Output of a DFT surrogate for materials that may not exist

KLiPo (P4/nmm) / ML-r2SCAN+rVV10 / electron band mass: 0.20 mₑ